Estimates, from a fitted model

# ML-estimated Debye temperature θ_D [K]; ML-estimated formation enthalpy [eV/atom]; ML-estimated volume per atom [Å³]; ML-estimated total thermal conductivity [W/(m K)]; ML-estimated Youngs modulus [GPa]
Ca(OsGe3)4 333 -0.18 17.18 4.40 160
Ca3Ge2Te6 182 -1.01 31.6 0.96 38
CoTe1.5045Se0.2655 265 -0.27 20.5 8.6 100
SrGa5 286 -0.34 21.1 20.7 73
Ca3Co4Ge4 342 -0.48 17.91 6.6 120
Si2OY 445 -1.70 17.06 15.7 140
La0.75Ce0.25TiGe 280 -0.72 22.9 2.07 100
BaSi3 337 -0.35 23.4 8.9 73